These calculated values have been blurred a little, so none is exact.

The entry for F as an interstitial at the interface of Si0.75Ge0.25 on Si(110) (1.19×10¹⁴ per cm²) (remark: the alloy is an ordered stand-in) records the approximate DFT-HSE06 segregation energy (from the interior of Si0.75Ge0.25) as 0.00 eV.
Modelling the Ge/Si(110) heterojunction with Zn on an interfacial Ge or Si site (areal density 1.59 × 10¹⁴ cm⁻²) with approximate DFT-HSE06, one finds that the segregation energy (from the interior of Ge) is 0.07 eV.
Property: segregation energy (from the interior of Si); system: an interstitial Cu atom at the Si0.5Ge0.5-on-Si(001) interface (areal density 1.69 × 10¹⁴ cm⁻²) (remark: another sort of site lies lower; the alloy is an ordered stand-in); approximate DFT-HSE06 value: about -0.05 eV.
Based on approximate DFT-r2SCAN, the segregation energy (from the interior of Si) for an interstitial F atom at the Si0.75Ge0.25-on-Si(001) interface (areal density 1.69 × 10¹⁴ cm⁻²) (remark: the alloy is an ordered stand-in) is estimated at -0.1 eV.
Within approximate DFT-HSE06, the segregation energy (from the interior of Si0.5Ge0.5) for an interstitial H atom at the Si0.5Ge0.5-on-Si(110) interface (areal density 1.19 × 10¹⁴ cm⁻²) (remark: the alloy is an ordered stand-in) comes to -0.01 eV.
Based on approximate DFT-r2SCAN, the segregation energy (from the interior of Si) for Sn incorporated on Ge or Si sites at the boundary between the Si0.5Ge0.5 layer and the underlying Si(001) (areal density 0.84 × 10¹⁴ cm⁻²) (remark: the alloy is an ordered stand-in) is estimated at about 0.0 eV.
For Tl in place of Ge or Si at the interface of Si0.75Ge0.25 on Si(001) (0.84×10¹⁴ per cm²) (remark: the alloy is an ordered stand-in), we find the approximate DFT-r2SCAN segregation energy (from the interior of Si) to be 0.0 eV.
Approximate DFT-r2SCAN puts the segregation energy (from the interior of In0.5Ga0.5P) for Bi in place of As or P at the interface of In0.5Ga0.5P on GaAs(001) (0.78×10¹⁴ per cm²) at about -0.1 eV.
The approximate DFT-r2SCAN prediction for the segregation energy (from the interior of Si) of Tl incorporated on Ge or Si sites at the boundary between the Si0.75Ge0.25 layer and the underlying Si(110) (areal density 0.6 × 10¹⁴ cm⁻²) (remark: the alloy is an ordered stand-in) is -0.11 eV.
With exchange and correlation described by approximate DFT-r2SCAN, the segregation energy (from the interior of Ge) for Bi substituting for Ge at the interface between GaAs and the Ge(110) substrate (areal density 1.46 × 10¹⁴ cm⁻²) is -0.05 eV.
At the approximate DFT-r2SCAN level, the segregation energy (from the interior of Si) for Al substituting for Si at the interface between GaP and the Si(001) substrate (areal density 0.84 × 10¹⁴ cm⁻²) is about -0.94 eV.
